Properties predicted by machine learning for possibly hypothetical materials (not calculations).

Compound & Symmetry & Functional & Cohesive energy with spin-orbit coupling [eV/atom] \\
\hline
Ca2 Ga1 In3 Ir2 & Cm & ML-r2SCAN & 3.86 \\
Cu1 Ir1 Ni1 Sn1 & F$\bar{4}$3m & ML-r2SCAN & 4.56 \\
Mo1 Sn2 Ta4 & R$\bar{3}$m & ML-r2SCAN & 5.97 \\
Bi2 Co6 Hf5 Mn3 Ru1 & Pm & ML-r2SCAN & 4.77 \\
Ir1 N1 Sn2 Sr1 & Immm & ML-r2SCAN & 4.33 \\
CaAu5Si & P4/mmm & ML-r2SCAN & 3.88 \\
Al2 As6 Ga4 Hf6 Pt7 & Cmmm & ML-r2SCAN & 5.23 \\
Ag2 Th2 Zn15 & R$\bar{3}$m & ML-r2SCAN & 2.28 \\
LaAlTeAs2AuS7 & C2/m & ML-r2SCAN+rVV10 & 3.86 \\
W3CBi & Pm-3m & ML-r2SCAN & 6.03 \\
Ga4 Pb1 Te8 & C2/m & ML-r2SCAN+rVV10 & 2.75 \\
Ba1 Ir1 Si1 Sr1 & R3m & ML-r2SCAN+rVV10 & 4.55 \\